About these data: all values are estimated by a machine-learned model of the named method and are neither calculated nor measured. Some random noise has been added.

In the ML-estimated HSE description of the V_Ge-As_Ge associate in zinc-blende GeSi (No. 216, atomically ordered alloy), the complex binding energy (energy cost of separating the pair) for neutral defects is 1.4 eV.
What does ML-estimated HSE give for the binding energy Eb (energy cost of separating the pair) for neutral defects of C on Si's site next to Se on Si's site in zinc-blende SiGe (F-43m, an ordered alloy)? 0.80 eV.
If you need the incremental interstitial binding energy for Cr at an interstitial site attached to a complex of one vacancy and one Sn on adjoining lattice sites in α-Ge (remark: all defects neutral), ML-estimated HSE gives 2.7 eV.
Entry for the Ni-O pair (Ni_Ge–O_Ge) in zinc-blende Si0.5Ge0.5 (an ordered alloy): ML-estimated HSE binding energy (positive if they attract) (between neutral defects) = 0.93 eV.
Method: ML-estimated HSE; property: E$_{bind}$ (isolated defects minus complex) for neutral defects; structure: the F-Se pair (F$_\text{Ge}$–Se$_\text{Ge}$) in Ge; value: 1.8 eV.
Within the ML-estimated HSE approximation, the incremental interstitial binding energy for a vacancy decorated with four S on adjacent substitutional sites in diamond cubic Si (Fd-3m) after capturing a single Na interstitial (remark: all defects neutral) takes the value about 2.0 eV.
Estimated complex binding energy for neutral defects (energy cost of separating the pair) for the W-Cd pair (W_i–Cd_Si) in zinc-blende SiGe (atomically ordered alloy) (ML-estimated HSE): 1.6 eV.
Modelling a Ni$_{\mathrm{i}}$-As$_{\mathrm{Si}}$ pair in Si with ML-estimated HSE, one finds that the pairing energy (neutral pair from neutral constituents, positive if bound) is 0.3 eV.
We consider the Ta$_\text{Ge}$–Al$_\text{i}$ center in zinc-blende Si$_{0.5}$Ge$_{0.5}$ (atomically ordered alloy), for which the ML-estimated HSE complex binding energy (neutral pair from neutral constituents, energy released on pairing) is 1.82 eV.
The total neutral-cluster binding energy that ML-estimated HSE assigns to a single Si3TeV defect in diamond-cubic Ge (Fd-3m) is 3.1 eV.
With ML-estimated HSE, the stepwise interstitial binding energy for the dopant-decorated vacancy Sn4V in α-Ge after capturing a single Cr interstitial (remark: all defects neutral) is about 2.2 eV.
For the defect in diamond-cubic Ge made by adding one Pt atom in an interstitial position to the Sn2V complex (remark: all defects neutral), the ML-estimated HSE binding energy of the added interstitial is 2.93 eV.
ML-estimated HSE puts the binding energy for neutral defects (positive = bound) for a Li_i-Bi_Si pair in zinc-blende GeSi (alloy with ordered site occupancy) at about 0.27 eV.
